Surrogate-model predictions

{"compound": "Co2Si(100) (Pnma)/TiW(100) (Fd-3m) [bcc (100)]", "method": "ML-predicted r²SCAN+rVV10", "work of separation W_sep [J m⁻²]": 6}
{"compound": "TlCl(110) (Pm-3m)/Cr2O3(01-12) (R-3c)", "method": "ML-predicted r²SCAN+rVV10", "work of separation W_sep [J m⁻²]": 0.6}
{"compound": "Ag3Sn(021) (Pmmn)/Ni(100) (Fm-3m)", "method": "ML-predicted r²SCAN+rVV10", "work of separation W_sep [J m⁻²]": 3.1}
{"compound": "Fm-3m ZrB12(110) on P-3m1 Ta2C(0001)", "method": "ML-predicted r²SCAN+rVV10", "work of separation W_sep [J m⁻²]": 5.6}
{"compound": "B13C2(01-12) (R-3m)/Pt2B(0001) (P6_3/mmc)", "method": "ML-predicted r²SCAN+rVV10", "work of separation W_sep [J m⁻²]": 4.2}
{"compound": "Pm-3m TmTl(111) on Pm-3m PdCu3(111)", "method": "ML-predicted r²SCAN+rVV10", "work of separation W_sep [J m⁻²]": 2.7}